{"formula": "tetragonal ZrMnAs2", "sg": "P4/nmm", "xc": "ML-DFT-r2SCAN", "interband ε2 (5 eV)": 10}